Surrogate-model predictions

With estimated r2SCAN+rVV10, we obtain for Pt(111) grown on PdSb2(111) a work of separation per unit area of 2.64 J/m².
Calculations on the Ir(111)/aluminium diboride-structured ScB2(10−11) interface with estimated r2SCAN+rVV10 (remark: this method has passed no lab check, and failed one on pairs that react) yield an interface separation energy of 4.22 J/m².